Properties predicted by machine learning for possibly hypothetical materials (not calculations)

Compound & Symmetry & System & Method & Remark & Result \\
\hline
tetragonal AgPd2Zn3 & P-4m2 & - & ML-r²SCAN, from the Fermi surface & - & mean plasma frequency 7.32 eV \\
tetragonal FMgSbSr & P4/nmm & Li_Mg defect, in the growth limit that most favours this defect & ML-r²SCAN with HSE06 band edges & further charges may be stable & formation energy with Fermi level in mid gap -0.12 eV \\
single-layer BiOI on a 1T-TaSe2 electrode & - & - & ML-r²SCAN+rVV10 with HSE06 band edges & this method failed a lab check & electron barrier 0.20 eV \\
tetragonal Ge2SiSn (110) & I-42d & - & ML-GGA-PBEsol & - & surface energy 1.07 J/m2 \\